Calculated results with some random noise added

3C-SiC, B on Si's site next to B on Si's site | approximate HSE06 | ε(-1/-2) − E_V 1.05 eV
w-AlN, 1NN complex of Zr on the Al sublattice with one Ti atom in place of a host Al atom | approximate HSE06 | ε(0/-1) referenced to the valence band edge 4.31 eV
silicon, Pt on Si's site next to S on Si's site | approximate HSE06 | thermodynamic +2/+1 level above the valence band 0.16 eV
wurtzite GaN (space group P63mc), Cd on Ga's site next to Zn on Ga's site | approximate HSE06 | E(0/-1) − E_VBM -0.38 eV
c-BN, C occupying one N site directly beside one C atom in place of a host B atom | approximate HSE06 | thermodynamic charge transition level (+1/0) from the valence band 0.12 eV
HfO2 (space group Pca21), nearest-neighbor pair of a vacancy on the O site and Sr at a Hf site | approximate HSE06 | transition level for -1/-2 relative to the VBM 4.91 eV
hafnon, HfSiO4, La occupying one Hf site immediately neighbouring the La_Hf substitutional defect | approximate HSE06 | ε(0/-1) referenced to the valence band edge 0.47 eV
zircon-type ZrSiO4, substitutional N on the O site with the N_O substitutional defect as its nearest neighbour | approximate HSE06 | ε(0/-2) referenced to the valence band edge 3.7 eV
Hf0.5Zr0.5O2 in hafnia's polar orthorhombic form, with Hf and Zr in alternate (001) planes, nearest-neighbour pair of Si at a site normally held by Hf and a vacancy left by a missing Zr atom | approximate HSE06 (remark: the host may rearrange around Si_Hf–v_Zr(-1); Si_Hf–v_Zr(-4) may not be converged; Si_Hf–v_Zr can rearrange into a lower defect) | transition level above valence band (-1/-4) 1 eV
alpha-quartz GeO2 (space group P3121), complex of nitrogen replacing an oxygen atom and phosphorus on the germanium site | approximate HSE06 | position of the +1/0 level above the VBM 2.07 eV